Surrogate-model predictions

| compound | method | remark | separation work [J m-2] |
|---|---|---|---|
| orthorhombic BaI2(001)/rhombohedral MgAl2Se4(0001) | ML-estimated r2SCAN+rVV10 | - | 0.18 |
| cubic BaNbO3(100)/tetragonal Ca4As2O(001) | ML-estimated r2SCAN+rVV10 | this method failed a lab check: work of separation | 1.11 |
| cubic LaPb3(111)/cubic MgAg(111) | ML-estimated r2SCAN+rVV10 | - | 1.52 |
| D0a Cu3Al(001)/orthorhombic AlGaN2(100) [wurtzite (11-20)] | ML-estimated r2SCAN+rVV10 | this method failed a lab check: work of separation | 1.7 |